Estimates, from a fitted model

For each compound: ML-estimated volume per atom V₀ [Å³ per atom]; ML-estimated bulk modulus B [GPa]
YCo3Zn9 is 14.67, 110
Ba3Ta2Cd0.92Ni0.08O9 is 14.31, 141
Ag0.7Cs0.3NdO12P4 is 13.93, 54
FeCo2Ge2 is 12.72, 163
Cs6VCl8 (Fm-3m) is 36.4, 16.1
CeLuSb is 29.3, 62
Ti2As4C2NO17 (P1) is 13.72, 37.6
Li6C3S4 is 16.60, 25.0
Si17Pb32O64 is 16.25, 41.6
Rb2TiPt3O9 is 14.68, 89
Os2N2BrF9 is 16.64, 13.0
Nd2Te3O12 is 13.37, 117
NaEu0.6Sr0.4H3 is 14.31, 29.8
Na3AlP2O8 is 11.79, 60
Ba4TaGaO8 is 16.01, 107
Mn2InBi5 is 27.4, 39.3
K2Cr6SeO10 is 12.51, 123
CeCuFO6Te2 is 14.85, 57
Ba2DyPO6 is 14.16, 137
Lu4ICl3O4 (P4/nmm) is 19.25, 48.0
GdMgAs is 23.2, 63
V5Sb3 is 17.41, 85
AgSe3Br is 26.4, 20.6
Cd5H3SeNO2 is 15.32, 57
Ta2HgH2N3Cl is 13.84, 63
Nd3HfO (Pm-3m) is 24.6, 73
CsScMo2O6 is 13.96, 108
HfPtO is 13.76, 239
YAgP2O7 is 13.11, 79
EuNiAsF is 16.99, 73
InH4C6NCl2 is 13.93, 11.7
S4WF6 is 18.28, 12.5